A fitted model's guesses for real and hypothetical materials (not calculations)

ML-HSE run on HfThO4 in I-4m2 finished: electronic dielectric constant = 3.90
ML-r²SCAN+rVV10 run on 64.3B2O3–26.1GeO2–9.6Al2O3 glass (mol%) (remark: a learned potential made the glass) finished: mass density = 2.28 g/cm3
ML-r²SCAN with HSE06's shift run on amorphous Hf39Al27La25Nb9 oxide (remark: a learned potential made the glass; this method failed a lab check) finished: predicted optical band gap Eg from the Tauc plot = 4.73 eV
ML-r²SCAN run on orthorhombic Sr2Ag3In in Pmm2 finished: plasma energy = 4.57 eV
ML-r²SCAN+rVV10 run on monoclinic Rb2NaUTe4 in P2/m finished: average electron effective mass = 4.4 m_e
ML-HSE06 with spin–orbit coupling run on interface of Ga0.8125In0.1875Sb with InP, (110) orientation, at the in-plane lattice constant of InP (remark: this method failed a lab check) finished: conduction band discontinuity ΔEc (positive if higher in InP) = -0.26 eV
ML-HSE run on triclinic RbGdP2S6(100) surface in P-1, from the bulk band edges finished: valence band maximum below the vacuum level = 6.31 eV
ML-r²SCAN run on a-Al2O3/crystalline Hf3Ru interface (remark: a learned potential made the glass; this method failed a lab check) finished: metal gate effective work function = 3.71 eV